crystal, space group, theory, lattice vibrational free energy at 100 K [meV atom⁻¹]
CaMg3O4, Cmmm, ML-r²SCAN, 66.5
Sr6MnAg6AsF24, P3m1, ML-r²SCAN, 34.7
LiB2P2H11, P21/c, ML-r²SCAN+rVV10, 189.7
CsErSe2, R-3m, ML-r²SCAN+rVV10, 11.6
KGaS2, I-42d, ML-r²SCAN, 30.5
BeGaCrO4, Imma, ML-r²SCAN+U, 85.8
Sr6AlFe(BO3)6, R-3, ML-r²SCAN+U, 89.5
Sc3Ga, P2, ML-r²SCAN, 26.7
FeCo3Si3SnRu8, P-6m2, ML-r²SCAN, 35.7
ZnAuF5, P-1, ML-r²SCAN, 45.4
PdCdAg2Se4, I-42m, ML-r²SCAN+rVV10, 11.4
SrAl3SnO4F7, P-3m1, ML-r²SCAN, 68.9
SrF4, P4/n, ML-r²SCAN, 39.4
Tl3V3Sb2As4O24, C2/c, ML-r²SCAN+U, 68.8
ZrAuSn, P6_3mc, ML-r²SCAN, 14.1
LaNa3Se3, R-3, ML-r²SCAN, 18.8
Li3IrO4, P2_12_12_1, ML-r²SCAN+U, 71.6
Hg2GeSiP4, I-4, ML-r²SCAN, 37.6
SrCu2F8, I-4, ML-r²SCAN, 49.5
Cs3Rb9Ti4O12, Cmce, ML-r²SCAN+U, 34.1
Bi2GeTe4, Pnma, ML-r²SCAN+rVV10, 3.9
GaAsS4, I-4, ML-r²SCAN+rVV10, 39.1
La2TiCuO6, P2_1/c, ML-r²SCAN+U, 54.4
Na2B2S7, C2/c, ML-r²SCAN, 54.1
GaMgSb2, P4/nmm, ML-r²SCAN, 14.6
LaWN3, P21, ML-r²SCAN, 65.3
La2Pr3Mo4O19, C2/c, ML-r²SCAN, 62.9
SrMg5Bi4, P-3m1, ML-r²SCAN+rVV10, 16.8
Mg7Ti2Si2Sb3, P6_3/mmc, ML-r²SCAN, 32.8
Fe7AgBi3P7Rh7, C2/m, ML-r²SCAN, 34.1
Al(H3)2, P2_1/c, ML-r²SCAN+rVV10, 194.4
BBi, P21/m, ML-r²SCAN, 57.3